ML-r2SCAN meta-GGA predicts that Mg8Cu3Ni16Ag9 (C2/m) has an ωp of 4.21 eV.